Estimated by a model fitted to DFT

monoclinic ZrO2 (space group P21/c), S on the O sublattice directly beside substitutional Cl on the O site | ML-HSE06 | defect-pair binding energy for Cl_O(+1) + S_O(0) → Cl_O–S_O(+1) 0.35 eV
4H-SiC, substitutional P on the Si site as a nearest neighbour of Co at an interstitial site | surrogate HSE06 | charge-neutral pair binding energy 0.92 eV